Surrogate-model predictions

- rutile SnO2 (P42/mnm), Si on Sn's site next to a vacancy of Sn: surrogate HSE06 E$_{bind}$ for Fermi energy at the conduction band edge (energy cost of separating the pair) 0.82 eV
- HfZrO4 (Pc), Ba on Hf's site next to a vacancy of Zr, an ordered alloy: surrogate HSE06 E$_{bind}$ for neutral pair from neutral constituents (energy cost of separating the pair) 2.29 eV
- rhombohedral LiTaO$_{3}$, interstitial ruthenium (Ru$_\text{i}$) diffusion, neutral: ML-HSE06 migration barrier 1.43 eV
- monoclinic Ga$_{2}$O$_{3}$, pair made of sodium replacing gallium and a vacancy on the oxygen sublattice: surrogate HSE06 (remark: shallow levels aren't counted) (2+/+) defect level above the top of the valence band 0.5 eV
- theta-Al$_{2}$O$_{3}$, pair made of sulfur replacing oxygen and tungsten replacing aluminum: estimated HSE06 E$_{bind}$ for neutral pair from neutral constituents (energy cost of separating the pair) 0.6 eV
- 4H-SiC, pair made of sodium replacing silicon and chromium in an interstitial position: surrogate HSE06 E$_{bind}$ for Na$_\text{Si}^{-}$ + Cr$_\text{i}^{2+}$ -> (Na$_\text{Si}$–Cr$_\text{i}$)$^{+}$ (energy cost of separating the pair) 2.53 eV
- monoclinic HfO$_{2}$, pair made of manganese replacing hafnium and sulfur replacing oxygen: surrogate HSE06 E$_{bind}$ for neutral pair from neutral constituents (energy cost of separating the pair) 1.66 eV
- zinc-blende GaAs, diffusion of the S$_\text{As}$-V$_\text{As}$ complex, neutral: estimated r2SCAN migration barrier 2.58 eV